Machine-learning estimates, not calculations

- cubic LiZn(110) on top of perovskite SrBiO3(10-1): estimated r²SCAN+rVV10 (remark: this method failed a lab check: work of separation) work of separation 3.1 J m⁻²
- RuAl(110) bonded to MoC(10−11): estimated r²SCAN+rVV10 (remark: this method has passed no lab check, and failed one on pairs that react) work of separation 4 J m⁻²
- ferroelectric orthorhombic HfO2(110) on top of cubic Dy2O3(110): estimated r²SCAN+rVV10 work of separation 3.3 J m⁻²
- α-Pt2Si(100) on top of antiperovskite Ti3AlN(110): estimated r²SCAN+rVV10 work of separation 4.7 J m⁻²
- trigonal Zr5Te6(10-10) on top of orthorhombic PtSi(100): estimated r²SCAN+rVV10 work of separation 1.6 J m⁻²
- orthorhombic CrB(021) on top of monoclinic LaVO4(001): estimated r²SCAN+rVV10 (remark: this method failed a lab check: work of separation) work of separation 2.2 J m⁻²
- R-3m Y2C(10-14) on P63/mmc Lu(10-11): estimated r²SCAN+rVV10 work of separation 1.9 J m⁻²
- Fm-3m Cu(100) on Pm-3m MgPd(110): estimated r²SCAN+rVV10 work of separation 2.7 J m⁻²
- C15 MgCu2(111) on top of tetragonal ZrSiSe(001): estimated r²SCAN+rVV10 work of separation 1.1 J m⁻²
- cubic NaBr(100) on top of delafossite CuCrO2(1-102): estimated r²SCAN+rVV10 work of separation 0.4 J m⁻²
- tetragonal Bi2O2Te(112) on top of rhombohedral KNdTe2(10-11): estimated r²SCAN+rVV10 work of separation 0.5 J m⁻²
- cubic K2O(111) on top of rhombohedral TlSbTe2(0001): estimated r²SCAN+rVV10 work of separation 0.5 J m⁻²